Estimates, from a fitted model

Columns: ML-estimated mean atomic volume [Å³ per atom]; ML-estimated formation energy [eV per atom]; ML-estimated incompressibility [GPa]; ML-estimated melting temperature [K]
Ba11Ga4As4Br16: 35.0, -1.90, 25.2, 1115
MgCs2SrV2O8: 16.81, -2.74, 53, 1449
RbNaPdF6: 15.94, -2.26, 24.2, 768
ReC5IO5: 18.89, -0.58, 13.5, 709
Tb0.85Pr0.15SF: 16.99, -3.27, 106, 1841
GaV4Te8: 24.9, -0.51, 56, 1223
BrH6NO4STi5: 11.01, -1.59, 65, 1178
SrTe2: 34.6, -1.29, 36.4, 1381
BaSb3: 34.1, -0.62, 30.7, 1081
Pr3Ga: 29.0, -0.39, 41.6, 1190
NaNdSe2O6: 14.94, -1.97, 48.5, 1072
monoclinic GdTeHO5 (space group #14): 11.55, -2.10, 113, 1385
NaKV2H2O7: 13.25, -2.07, 30.7, 776
K12Ti8GeO4: 28.1, -0.77, 25.1, 1009
H3PtCl3O: 16.27, -0.73, 15.0, 425
Li7Sb3S11: 21.3, -0.90, 28.2, 858
TiPb3F10: 14.50, -2.82, 45.4, 840
tetragonal TiMgSi2 (space group #121): 15.72, -0.42, 102, 1592
Sr1.95Ba0.05CdBrO2: 20.3, -2.43, 59, 1444
Na4Co2P2O7F6: 12.06, -2.52, 59, 973
Si5H10N2O2: 12.38, -0.53, 13.5, 446
Ba3Co(CN)3: 20.7, -0.65, 49.8, 1305
BaIn2S2Se2: 29.1, -1.25, 32.1, 1299
Cs2ErZrP3O12: 16.52, -3.04, 56, 1712